ML estimates for materials that may not exist (not calculations).

Q: What does ML-r2SCAN+rVV10 give for tetragonal MgSn4Se5 (001) [#87]?
A: The IP is 4.34 eV.

Q: What does ML-DFT (r2SCAN) give for hexagonal BiCuCl6 [#186]?
A: The hole effective mass is 4.7 m0.

Q: What does ML-r2SCAN+rVV10 give for monoclinic La2GeTe4 (100) [#12] (from the bulk band edges)?
A: The IP is 5.15 eV.

Q: What does ML-r2SCAN+U give for monoclinic V2OF8 [#15] (remark: without LO-TO splitting)?
A: The top zone-centre optical mode is 1029 1/cm.

Q: What does ML-DFT (r2SCAN) give for CoPdSn [C2/m]?
A: The plasma frequency is 4.03 eV.

Task: estimate the ML-DFT (r2SCAN) result for monoclinic BaLaYHfO6 [#4].
Answer: electronic dielectric constant 4.31

Task: estimate the ML-r2SCAN+rVV10 result for Mo(110) bonded to PtSi(111) (MnP type) (remark: this method failed a lab check).
Answer: W_sep 4.00 J m-2

Q: What does an ML model of the study of a defect (r2SCAN+rVV10, against HSE06's band edges, with one trapped carrier's self-interaction removed) give for an interstitial H atom in monoclinic CsBSe3 [#14] (remark: further charges may be stable)?
A: The defect formation energy at mid-gap under the most favorable growth conditions is 1.08 eV.

Task: estimate the ML-r2SCAN+U result for tetragonal Ga2Mn2O5 [#115].
Answer: ΔE_f -2.04 eV atom⁻¹

Task: estimate the ML-hybrid DFT (HSE06) result for rhombohedral Rb8H3Cl4F (10-14) [#166] (from the bulk band edges).
Answer: IP 4.77 eV

Task: estimate the ML-hybrid DFT (HSE06) result for monoclinic Ba2Pd(AsO4)2 [#12].
Answer: estimated energy gap 3.68 eV

Q: What does ML-r2SCAN+rVV10 give for triclinic Cs18Br19 [#2]?
A: The modulus of rigidity (G) is 5.5 GPa.

Task: estimate the ML-DFT (r2SCAN) result for orthorhombic Mo2RhIr [#25].
Answer: bulk modulus 315 GPa

Task: estimate the ML-r2SCAN+rVV10 result for a film of Fm-3m MgO(100) on P21/c NdPO4(011) (remark: this method failed a lab check).
Answer: W_sep 0.61 J m-2

Q: What does ML-r2SCAN+rVV10 give for monoclinic K3LiCe2S6 (201) [#12]?
A: The surface energy is 0.47 J m-2.

Q: What does ML-hybrid DFT (HSE06) give for orthorhombic La4Sm9Gd3O24 [#36]?
A: The total (electronic + ionic) dielectric constant is 17.2.

Q: What does ML-DFT (r2SCAN) give for tetragonal HgZnSnS4 [#82]?
A: The modulus of rigidity (G) is 18.8 GPa.

Task: estimate the ML-r2SCAN+rVV10 result for rhombohedral BaPuNi2TeO [#166] (remark: without LO-TO splitting).
Answer: top zone-centre optical mode 415 1/cm

Q: What does ML-r2SCAN+U give for SrFeO3 [Pm-3m]?
A: The plasma frequency is 3.61 eV.

Q: What does ML-r2SCAN with HSE06 band edges give for a N dopant on an O site in tetragonal SrNb2V2PbO12 [#81] (remark: further charges may be stable)?
A: The (0/-) acceptor level above the valence band is 1.22 eV.

Q: What does ML-r2SCAN+rVV10 with HSE06 band edges give for an I41/amd TiO2(101)/Cmcm DyCl3(021) heterostructure (remark: 4f levels left out)?
A: The VBO (TiO2 − DyCl3) is -0.65 eV.

Task: estimate the ML-r2SCAN with HSE06 band edges result for a Ta monovacancy in monoclinic CaYMgTaO6 [#7] (at the chemical potential limit most favorable to the defect) (remark: further charges may be stable).
Answer: defect formation enthalpy with the Fermi energy at midgap 3.87 eV

Q: What does ML-DFT (r2SCAN) give for trigonal KNb5NO7 [#162]?
A: The plasma frequency is 2.23 eV.

Task: estimate the ML-r2SCAN+rVV10 result for a-Zr0.89Zn0.11O1.89 (remark: a learned potential made the glass).
Answer: mass per unit volume 5.54 g cm⁻³